{"formula": "KNaTe", "sg": "Pnma, No. 62", "case": "Pr at the Na position (PrNa)", "xc": "ML-HSE", "remark": "further charges may be stable; 4f levels left out", "(1+/0) donor level above the valence band [eV]": 2.82}
{"formula": "Al0.6875Ga0.3125As0.75P0.25/Hg0.25Zn0.4375Cd0.3125S on GaAs(110)", "xc": "ML-HSE06 + spin-orbit coupling", "remark": "this method failed a lab check", "band offset VBM(first layer) − VBM(second layer) [eV]": 0.89}
{"formula": "Fe3IBr4Cl3O", "sg": "C2, No. 5", "xc": "ML-HSE", "predicted E_g [eV]": 1.50}
{"formula": "a-Mg21.1Ta9.8Nb6.8O62.4", "xc": "ML-r2SCAN+rVV10", "remark": "a learned potential made the glass", "E_form [eV per atom]": -2.99}
{"formula": "film of orthorhombic BaZnF4(010) on rhombohedral BaGeF6(01-12)", "xc": "ML-r2SCAN+rVV10", "remark": "this method failed a lab check", "ideal work of separation [J/m2]": 0.57}
{"formula": "CoNi5As(100)", "sg": "P4/mmm, No. 123", "xc": "an ML model of the study of adsorption in HSE06 (starting from r2SCAN's structures)", "adsorption energy E_ads of F at the HSE06 level [eV]": -0.64}
{"formula": "monolayer TiS3 on Cu(100)", "xc": "ML-r2SCAN+rVV10", "energy per unit area to separate the interface into unrelaxed slabs [J/m2]": 1.55}
{"formula": "V3Al2", "sg": "P4/mbm, No. 127", "xc": "ML-r²SCAN", "plasma energy ħω_p (r2SCAN) [eV]": 2.40}
{"formula": "Ba10Ra15Mn4Ir6O45", "sg": "P21, No. 4", "xc": "ML-r²SCAN", "remark": "without LO-TO splitting", "maximum zone-center phonon frequency (no LO-TO splitting) [1/cm]": 733}
{"formula": "La2Cu3Al", "sg": "Cm, No. 8", "xc": "ML-r²SCAN", "formation energy from the elements [eV per atom]": -0.26}
{"formula": "VPd2/Ge(001) stack", "xc": "ML-r2SCAN with HSE06 band edges", "remark": "this method failed a lab check", "Schottky barrier Φ_n [eV]": 0.63}
{"formula": "amorphous Si79Mo21 oxide", "xc": "ML-r2SCAN+rVV10", "remark": "a learned potential made the glass", "volumetric mass density [g/cm3]": 2.79}
{"formula": "film of cubic Mo3Si(111) on cubic SrPo(100)", "xc": "ML-r2SCAN+rVV10 with HSE06 band edges", "remark": "this method failed a lab check", "Schottky barrier Φ_n [eV]": 0.49}
{"formula": "Ge10H16F6N10O2Si", "sg": "P-1, No. 2", "xc": "ML-r2SCAN+rVV10", "effective mass of a hole (m*_h) [m_e]": 2.85}
{"formula": "Bi2LiVTe4", "sg": "Fddd, No. 70", "case": "neutral vacant Li site (Va_Li), at the Li-rich extreme", "xc": "ML-r2SCAN+rVV10", "defect formation enthalpy ΔH_f [eV]": 1.64}
{"formula": "Si0.9375Ge0.0625/GaAs0.8125P0.1875 on Si(110)", "xc": "ML-HSE06 + spin-orbit coupling", "remark": "this method failed a lab check", "band offset VBM(first layer) − VBM(second layer) [eV]": -0.35}
{"formula": "CaPdIn4", "sg": "Cmcm, No. 63", "case": "neutral vacant In site (VIn), at the In-rich extreme", "xc": "ML-r²SCAN", "defect formation enthalpy ΔH_f [eV]": 0.97}
{"formula": "Mg4Ta2MoO12", "sg": "Cc, No. 9", "xc": "ML-r²SCAN", "high-frequency relative permittivity": 4.53}
{"formula": "amorphous gallium-tellurium-sulfur (25 at.% Ga, 64 at.% Te and 11 at.% S)", "xc": "ML-r2SCAN+rVV10", "remark": "a learned potential made the glass", "elastic modulus [GPa]": 23.9}
{"formula": "In0.25Ga0.75As0.25P0.75/In0.25Al0.0625Ga0.6875As0.75Sb0.25 interface, (001) orientation, at the in-plane lattice constant of GaAs0.3125P0.6875", "xc": "ML-HSE06 + spin-orbit coupling", "remark": "this method failed a lab check", "band offset VBM(first layer) − VBM(second layer) [eV]": -0.85}
{"formula": "AlY6Se3(10-1)", "sg": "P21/m, No. 11", "xc": "ML-r²SCAN", "work function φ [eV]": 3.15}
{"formula": "amorphous ZrO2–largely disordered La interface", "xc": "ML-r²SCAN", "remark": "a learned potential made the glass; this method failed a lab check", "effective gate work function φ_m,eff [eV]": 3.56}
{"formula": "LuZrGe4", "sg": "Amm2", "xc": "ML-r²SCAN", "ħω_p [eV]": 4.19}
{"formula": "monolayer GaS supported on ZrSiSe", "xc": "ML-r2SCAN+rVV10 with HSE06 band edges", "remark": "this method failed a lab check", "Schottky barrier Φ_n [eV]": 1.35}
{"formula": "(V,W)O_x-inserted amorphous SiO2/HfO2 (inserted cations: 75% V, 25% W)", "xc": "ML-r²SCAN", "remark": "a learned potential made the glass; this method failed a lab check; the HfO2 is largely crystalline", "threshold voltage shift [V]": -0.221}
{"formula": "Sc3Pd2CuRh3", "sg": "P3m1", "xc": "ML-r²SCAN", "B_0 [GPa]": 155}
{"formula": "Fm-3m Ag(100) on P63/mmc TlInS2(0001)", "xc": "ML-r2SCAN+rVV10", "remark": "this method failed a lab check", "ideal work of separation [J/m2]": 0.54}
{"formula": "Cu5Ge", "sg": "R32, No. 155", "xc": "ML-r2SCAN+rVV10", "formation energy from the elements [eV per atom]": 0.02}
{"formula": "BaMn2(AsO4)2", "sg": "Pmm2, No. 25", "xc": "ML-HSE", "predicted E_g [eV]": 3.66}
{"formula": "amorphous Al2O3–PdCa interface", "xc": "ML-r²SCAN", "remark": "a learned potential made the glass; this method failed a lab check", "effective gate work function φ_m,eff [eV]": 3.34}
{"formula": "cubic PbS(100) grown on tetragonal ZrO2(101), fit 2", "xc": "ML-r2SCAN+rVV10 with HSE06 band edges", "band offset VBM(film) − VBM(substrate) [eV]": 3.27}
{"formula": "Sn5Te7", "sg": "P-3m1, No. 164", "xc": "ML-r2SCAN+rVV10", "ħω_p [eV]": 2.67}